Estimates from a network trained on simulations (not calculations).

With ML-r²SCAN, we obtain for LaY₂S₃ [No. 12] a bulk elastic modulus of 92 GPa.
With ML-r²SCAN+rVV10, we obtain for NaBaP [F-43m] a bulk elastic modulus of 33 GPa.
Calculations on Pd₂CoSn₃ [No. 65] with ML-r²SCAN yield a bulk elastic modulus of 112 GPa.
With ML-r²SCAN, we obtain for Ir₄Ge₃Sb₆Te₃ [No. 148] a bulk elastic modulus of 106 GPa.